{"compound": "La₂SiBr₂", "space_group": "P-3m1", "method": "ML-r²SCAN+rVV10", "hole mass [m_e]": 1.72}
{"compound": "CaTm3Ti4S12", "space_group": "C2/m", "method": "ML-r2SCAN", "energy of formation [eV per atom]": -1.97}